Rough figures, taken from calculations and perturbed at random.

Evaluating the binding energy (positive if they attract) (Cl_C(0) + Ti_Si(0) → Cl_C–Ti_Si(0)) for the Cl–Ti complex (Cl_C–Ti_Si) in 4H-SiC with approximate r2SCAN meta-GGA gives about 0.7 eV.
For reference, the approximate HSE06 hybrid DFT binding energy (positive if they attract) (Al_Si(-1) + vanadium_Si(-1) → Al_Si–vanadium_Si(-2)) for Si-site Al complexed with Si-site vanadium in 4H-SiC is -0.55 eV.
We consider the Sr–vacancy complex (Sr_La–v_O) in hexagonal La2O3, for which the approximate PBE0 binding energy (positive if they attract) (Sr_La(-1) + v_O(-2) → Sr_La–v_O(-3)) is about 0.3 eV.
With approximate HSE06 hybrid DFT, the binding energy (positive if they attract) (Sc_Zr(0) + Sc_Zr(0) → Sc_Zr–Sc_Zr(0)) for the Sc–Sc complex (Sc_Zr–Sc_Zr) in baddeleyite (ZrO2) is 1.30 eV.
[approximate HSE06 hybrid DFT] The binding energy (positive if they attract) (Al_Ga(0) + Cd_Ga(0) → Al_Ga–Cd_Ga(0)) for the Al–Cd complex (Al_Ga–Cd_Ga) in wurtzite GaN is 0.08 eV.
The binding energy (positive if they attract) (F_O(+1) + Ga_Ge(-1) → F_O–Ga_Ge(0)) for the F–Ga complex (F_O–Ga_Ge) in tetragonal GeO2, according to approximate PBE0, is about 0.51 eV.
Turning to B on Si's site next to C on Si's site in β-Si3N4 (P63/m), the approximate HSE06 hybrid DFT binding energy (positive if they attract) (B_Si(-1) + C_Si(0) → B_Si–C_Si(-1)) amounts to about -0.04 eV.
What does approximate HSE06 hybrid DFT give for the binding energy (positive if they attract) (N_As(0) + v_As(-1) → N_As–v_As(-1)) of N on As's site next to a vacancy of As in zinc-blende GaAs (F-43m) (remark: N_As–v_As can rearrange into a lower defect; v_As can rearrange into a lower defect)? about 0.3 eV.
With the approximate HSE06 hybrid DFT functional, the binding energy (positive if they attract) (Fermi level at the valence band's top) for the As–F complex (As_Ge–F_i) in diamond-cubic Ge (Fd-3m) works out to 0.35 eV.
Our approximate HSE06 hybrid DFT estimate of the binding energy (positive if they attract) (Ga_Zn(+1) + S_O(0) → Ga_Zn–S_O(+1)) for the Ga–S complex (Ga_Zn–S_O) in wurtzite ZnO is -0.43 eV.
The binding energy (positive if they attract) (Hf_Al(+1) + v_Al(0) → Hf_Al–v_Al(+1)) obtained with approximate r2SCAN meta-GGA for the Hf–vacancy complex (Hf_Al–v_Al) in theta-Al2O3 is 0.51 eV.
Next is the P–vacancy complex (P_S–v_S) in molybdenite (MoS2) (P63/mmc) (remark: P_S–v_S(-3) has its parts in two layers), where approximate HSE06 hybrid DFT puts the binding energy (positive if they attract) (Fermi level at the conduction band's bottom) at 0.12 eV.
The approximate HSE06 hybrid DFT binding energy (positive if they attract) (Ga_Si(0) + H_i(+1) → Ga_Si–H_i(+1)) for Ga on Si's site next to interstitial H in α-quartz SiO2 (P3221) is 0.6 eV.
